crystal; space group; method; density [g/cm³]
monoclinic monocalcium aluminate (CaAl₂O₄); P2₁, No. 4; ML-r2SCAN; 3.0
CuOs2Rh6; Immm; ML-r²SCAN+U; 14
hexagonal MgRh₂Zn₂; P6̄m2, No. 187; ML-r2SCAN; 8.3
orthorhombic TiMn₆Ga₅; Immm, No. 71; ML-r2SCAN; 7.0
rhombohedral C₁₂F₉Br₃N₂Sn; R3̄m, No. 166; ML-r²SCAN+rVV10; 2.9
La3InO6; Pnnm; ML-r2SCAN; 6.5
triclinic NaAs₃; P1̄, No. 2; ML-r²SCAN+rVV10; 4.2
orthorhombic La₅NiAu₂; Pbam, No. 55; ML-r2SCAN; 8.2